Task: estimate the ML-DFT (r2SCAN) result for intermetallic TaMnRu₂ [P4/mmm].
Answer: least unscreened plasma energy over polarisations 3.49 eV

Task: estimate the ML-DFT (r2SCAN) result for the zirconium ruthenium germanide Zr₄Ru₃Ge [Pmmm].
Answer: least unscreened plasma energy over polarisations 3.14 eV

Task: estimate the ML-r2SCAN+rVV10 result for intermetallic Sr₁₂InIr₂Pd [P6̄2m].
Answer: least unscreened plasma energy over polarisations 1.68 eV

Q: What does ML-DFT (r2SCAN) give for the yttrium nickel germanide Y₂NiGe₂ [P4/mbm]?
A: The least unscreened plasma energy over polarisations is 2.14 eV.

Task: estimate the ML-DFT (r2SCAN) result for the thulium nickel silicide TmNi₁₀Si₂ [P4/nmm].
Answer: least unscreened plasma energy over polarisations 2.50 eV

Q: What does ML-DFT (r2SCAN) give for intermetallic WGa [P4/nmm]?
A: The least unscreened plasma energy over polarisations is 3.32 eV.

Q: What does ML-DFT (r2SCAN) give for Al₄Zn₆H₅Rh₆Cl₄ [Cmce]?
A: The least unscreened plasma energy over polarisations is 0.61 eV.

Q: What does ML-DFT (r2SCAN) give for intermetallic ScNi₂ [I4₁/amd]?
A: The least unscreened plasma energy over polarisations is 3.00 eV.

Q: What does ML-DFT (r2SCAN) give for intermetallic AgAu₄ [Immm]?
A: The least unscreened plasma energy over polarisations is 8.15 eV.

Task: estimate the ML-DFT (r2SCAN) result for intermetallic ZrAuIn₂ [P4/mmm].
Answer: least unscreened plasma energy over polarisations 4.58 eV

Q: What does ML-DFT (r2SCAN) give for the bismuth yttrium selenide BiY₂Se₂ [P2₁/m]?
A: The least unscreened plasma energy over polarisations is 0.69 eV.

Q: What does ML-DFT (r2SCAN) give for SrZr2Sn [P21/m]?
A: The least unscreened plasma energy over polarisations is 1.16 eV.

Task: estimate the ML-DFT (r2SCAN) result for the lanthanum cobalt scandium germanide La₂CoSc₄Ge₂ [I4/mmm].
Answer: least unscreened plasma energy over polarisations 1.58 eV

Q: What does ML-DFT (r2SCAN) give for Zr4AgAlC2 [P21/c]?
A: The least unscreened plasma energy over polarisations is 1.81 eV.

Task: estimate the ML-DFT (r2SCAN) result for the strontium iridium oxide SrIrO₃ [P6₃22].
Answer: least unscreened plasma energy over polarisations 0.68 eV

Q: What does ML-DFT (r2SCAN) give for intermetallic Zr₆MnSn₂ [P6̄2m]?
A: The least unscreened plasma energy over polarisations is 1.71 eV.

Q: What does ML-r2SCAN+rVV10 give for Y₆CuTe₃Se₂ [C2/m]?
A: The least unscreened plasma energy over polarisations is 2.12 eV.

Q: What does ML-DFT (r2SCAN) give for the strontium platinum aluminum germanide Sr₂Pt₃AlGe₄ [P4̄m2]?
A: The least unscreened plasma energy over polarisations is 3.56 eV.

Q: What does ML-DFT (r2SCAN) give for the copper mercury aluminum sulfide Cu₂HgAlS₄ [I4̄2m]?
A: The least unscreened plasma energy over polarisations is 1.92 eV.

Task: estimate the ML-DFT (r2SCAN) result for the silver gold antimonide Ag₂Au₉Sb [Pm].
Answer: least unscreened plasma energy over polarisations 4.98 eV

Q: What does ML-DFT (r2SCAN) give for the lanthanum indium germanide La₄InGe₃ [Pmm2]?
A: The least unscreened plasma energy over polarisations is 1.32 eV.

Q: What does ML-DFT (r2SCAN) give for intermetallic Sc₄CuZn₂Al [R3̄m]?
A: The least unscreened plasma energy over polarisations is 3.68 eV.

Q: What does ML-DFT (r2SCAN) give for Ta2Ni5Pd [P4/mmm]?
A: The least unscreened plasma energy over polarisations is 2.85 eV.

Task: estimate the ML-DFT (r2SCAN) result for intermetallic Mn₂NbInNi₉ [Pm].
Answer: least unscreened plasma energy over polarisations 2.23 eV

Task: estimate the ML-DFT (r2SCAN) result for intermetallic MgCa₃Sn₂ [Cmcm].
Answer: least unscreened plasma energy over polarisations 1.07 eV

Q: What does ML-DFT (r2SCAN) give for Sc₅BTe₄ [P6̄2m]?
A: The least unscreened plasma energy over polarisations is 1.94 eV.

Task: estimate the ML-DFT (r2SCAN) result for intermetallic BaIr₂Al₉ [P6/mmm].
Answer: least unscreened plasma energy over polarisations 2.91 eV

Q: What does ML-DFT (r2SCAN) give for Rh2SbAs [P3m1]?
A: The least unscreened plasma energy over polarisations is 4.06 eV.

Q: What does ML-DFT (r2SCAN) give for Mg₄SbBi [C2/c]?
A: The least unscreened plasma energy over polarisations is 2.58 eV.

Task: estimate the ML-DFT (r2SCAN) result for Mg4Ag2In3 [P-1].
Answer: least unscreened plasma energy over polarisations 6.32 eV

Q: What does ML-DFT (r2SCAN) give for Ti2Sn2N [P-3m1]?
A: The least unscreened plasma energy over polarisations is 2.45 eV.

Q: What does ML-DFT (r2SCAN) give for Zr₃VFe₁₅Ge₂Au₂ [C2/m]?
A: The least unscreened plasma energy over polarisations is 2.50 eV.